# Surrogate-model predictions for real and hypothetical materials

When Si (100) [Fd-3m]/TiAlN2 (001) [P4/mmm] [rock salt (100)] is calculated with ML-r2SCAN+rVV10 (remark: this method failed a lab check), the work of separation is 2.2 J/m².
When CoCuGa2Pd4 (P4/mmm) is calculated with ML-DFT-r2SCAN, the plasma frequency is 4.6 eV.
We ran ML-DFT-r2SCAN on Ba in Cu at 700 K and found that its free energy of segregation to grain boundaries is -2.3 eV.
When a dilute solid solution of silver in yttrium (P63/mmc) is calculated with ML-DFT-r2SCAN, the heat of solution from its element is 0.0 eV.
We ran ML-r2SCAN+rVV10 with HSE06 band edges on a WSe2 (0001) [P63/mmc]/AuBr (001) [P42/ncm] heterostructure and found that its valence offset (film less substrate) is 0.7 eV.
When 1L-MoSe2 on a Nb (100) electrode is calculated with ML-r2SCAN+rVV10, the unrelaxed work of separation is 2.2 J/m².
When Sc2Ti3Bi4B2O18 (C2/c) is calculated with ML-DFT-r2SCAN, the static dielectric constant is 52.
When Ca2Co2Cl (P63/mmc) is calculated with ML-DFT-r2SCAN, the plasma energy in r2SCAN is 2.4 eV.